Learned estimates of DFT results for materials that may not exist:

* GdK4RbSe14Si [P21]: ML-r2SCAN+rVV10 hole mass 3.7 m_e
* K2O7W2 [P-1]: ML-r2SCAN hole mass 10.8 m_e
* ZrTeAs14S22 [Cc]: ML-HSE06 with spin–orbit coupling hole mass 2.21 m_e
* Dy2In2Mn2NiO11 [P-1]: ML-r2SCAN hole mass 2.15 m_e
* K2Al2O(PO4)2 [P-1]: ML-r2SCAN hole mass 11.0 m_e
* CoF4K [R3]: ML-r2SCAN+U hole mass 24.3 m_e
* GeO13Sb5Tl3 [C2]: ML-r2SCAN+rVV10 hole mass 2.94 m_e
* Na2SbTl [Fm-3m]: ML-r2SCAN hole mass 0.145 m_e
* Ba4GeN4 [P-421m]: ML-r2SCAN+rVV10 hole mass 1.97 m_e
* Ag4Ca2F16GeIr [I222]: ML-r2SCAN hole mass 10.1 m_e
* C6H6N2O [P1]: ML-r2SCAN+rVV10, averaged at 300 K mean hole mass 5.7 mₑ
* Cl12CsGa3Te8 [R3m]: ML-r2SCAN+rVV10 hole mass 3.5 m_e
* RbBiF5 [P21/c]: ML-r2SCAN+U hole mass 6.9 m_e
* Bi9Ca6Na9Sn2Sr [Cc]: ML-r2SCAN+rVV10 hole mass 0.64 m_e
* SnSb2O3Br2 [P-1]: ML-r2SCAN+U+rVV10 hole mass 1.53 m_e
* H12Li10N2O6S2 [R3]: ML-r2SCAN+rVV10 hole mass 11.5 m_e
* Co10Ge3O16 [R-3m]: ML-r2SCAN+U hole mass 6.9 m_e
* C2H6K3O8P [C2/c]: ML-r2SCAN+rVV10 hole mass 24.6 m_e
* Cs3CuO6Ti2 [P1]: ML-r2SCAN hole mass 13.8 m_e
* F4Li2MoO2 [P21/c]: ML-r2SCAN hole mass 9.4 m_e
* H17C17S3O [P21]: ML-r2SCAN+rVV10 hole mass 8.0 m_e
* CuSbW2O8 [C2/c]: ML-r2SCAN hole mass 5.7 m_e
* Y5Zr2Np3Tl10Se12S8 [P-1]: ML-r2SCAN+rVV10 hole mass 2.90 m_e
* Ba2Cs3Te6U [C2/m]: ML-r2SCAN+rVV10 hole mass 3.5 m_e
* C30H26F8Te2 [P-1]: ML-r2SCAN+rVV10 hole mass 5.4 m_e
* C16H16NO2Ir [P-1]: ML-r2SCAN+rVV10 hole mass 12.1 m_e
* Al2B4Hf3O16Rb2 [P-1]: ML-r2SCAN hole mass 9.5 m_e
* Cl6Li2NaY [R3]: ML-r2SCAN hole mass 5.0 m_e
* BaCu2Se2 [I4/mmm]: ML-r2SCAN hole mass 0.80 m_e
* F10Pb4Sn [R-3m]: ML-r2SCAN hole mass 4.7 m_e
* CH2O2·HF [Pnma]: ML-r2SCAN hole mass 6.5 m_e
* GaS3Sc [Pnma]: ML-r2SCAN hole mass 1.32 m_e